Estimates, from a fitted model

For each compound: ML-estimated heat of formation [eV atom⁻¹]; ML-estimated volume per atom V₀ [Å^3]; ML-estimated shear modulus G [GPa]; ML-estimated bulk modulus [GPa]
VSe1.37O0.63 | -1.2, 17.9, 19.7, 42.5
Ba$_2$Ni(RuO$_3$)$_3$ | -1.8, 13.0, 47.3, 128
terbium hafnium oxide (Tb$_4$Hf$_3$O$_{12}$) | -3.9, 13.1, 91, 169
iron carbide (Fe$_4$C$_3$) | 0.07, 8.9, 95, 201
Fe3Pt5 [P63/mcm] | -0.24, 14.2, 84, 235
platinum copper oxide (Pt$_{0.7}$Cu$_{0.3}$O) | -0.58, 11.7, 45.2, 186
holmium gallium oxide (HoGaO$_3$) | -3.1, 11.6, 89, 188
LiBi2 | -0.26, 27, 11.8, 37.8